## triclinic C16H19RuO3Se (P-1)
ML-r2SCAN+rVV10 results
hole eff. mass: 19.1 mₑ

## film of Y on a-Al2O3
ML-r2SCAN results
remark: a learned potential made the glass; this method failed a lab check
eWF: 3.43 eV